Every entry in this file is a machine-learned estimate of what the listed functional would return, not a calculated or measured result. Some random noise has been added.

If you need the defect binding energy (pair and separate parts all uncharged, positive means bound) for 1L MoSe2 containing a single Cr adatom and the Bi-on-Mo substitution as nearest neighbours, ML-HSE06 hybrid DFT gives about 2.70 eV.
Here the pair binding energy (neutral pair from neutral constituents, > 0 is attractive) for the v(Cd)–Na(Cd) pair in CdTe is given by ML-HSE06 hybrid DFT as about -0.2 eV.
The ML-r²SCAN+rVV10 result for the relaxed work of separation (cost per unit area of detaching the film, with the impurity on the more favourable face) of GeO2 (100) (rutile type) coated with Ag (001), with Cl impurities at 4.0e14 cm⁻² at the boundary (remark: this method failed a lab check: a work of adhesion's change between two substrates) is 0.60 J/m2.
What does ML-HSE06 hybrid DFT give for the incremental binding energy (separate cluster and interstitial minus the combined complex, all neutral) of the defect in Si (silicon) made by adding the Ni interstitial to a complex of one vacancy and two Sb on adjoining lattice sites? about 2.96 eV.
The E_b (isolated defects minus complex) for neutral defects that ML-HSE06 hybrid DFT assigns to Au on Mg's site next to interstitial Cr in MgO (Fm-3m) is 6.4 eV.
Based on ML-r²SCAN+rVV10, the separation energy per unit area (after relaxation, impurity kept on the side that minimizes the energy) for Rh (111) on rutile-type IrO2 (101) with B impurities at 4.1e14 cm⁻² between them (remark: this method has passed no lab check, and failed one on pairs that react) is estimated at 2.64 J/m2.
Going by ML-r2SCAN meta-GGA, the segregation energy per atom (most stable interface position minus a position inside the semiconductor) for the Pt2Ge/Si (001) heterointerface hosting substitutional Zn (remark: an idealized interface) should be -1.64 eV.
Next is C on O's site next to Te on O's site in alpha-quartz GeO2 (P3121), where ML-HSE06 hybrid DFT puts the pair binding energy (energy cost of separating the pair) for neutral pair from neutral constituents at 1.79 eV.
The ML-HSE06 hybrid DFT prediction for the association energy (energy released on pairing) for neutral pair from neutral constituents of the Sb–Ta complex (Sb$_\text{Ge}$–Ta$_\text{i}$) in zinc-blende Si$_{0.5}$Ge$_{0.5}$ (F$\bar{4}$3m, ordered arrangement of the alloy atoms) is about 0.68 eV.
ML-HSE06 hybrid DFT | the Ru-Na pair (Ru_Ge–Naᵢ) in germanium (Ge) | binding energy (neutral defects, energy cost of separating the pair) | 0.61 eV
In the ML-r2SCAN meta-GGA description of an extra Cu atom between lattice sites at the junction of Zr2Si and Ge (111) (remark: an idealized interface), the bulk-to-interface segregation energy is -2.75 eV.
We consider sodium at an interstitial site next to a substitutional rhenium impurity at the gallium site in beta-gallia, for which the ML-HSE06 hybrid DFT binding energy (positive if they attract) (between neutral defects) is 0.4 eV.
What does ML-HSE06 hybrid DFT give for the binding energy E_b for neutral defects (> 0 is attractive) of the Nb_i-La_Zr associate in tetragonal ZrSiO4 (I41/amd)? 5.62 eV.
The relaxed separation work (lower of the values for leaving the impurity on the film or on the substrate) for the Mo (110)/FeSi-type CoSi (110) junction incorporating Cl at a dose of 9.8e14 cm^-2 (remark: not checked against measurements), according to ML-r2SCAN meta-GGA, is 0.0 J/m2.
In the ML-HSE06 hybrid DFT description of the nearest-neighbour configuration of Co at a site normally held by W and one Hf atom adsorbed on the sheet in 1L WSe2, the defect binding energy (pair and separate parts all uncharged, positive means bound) is 4.09 eV.
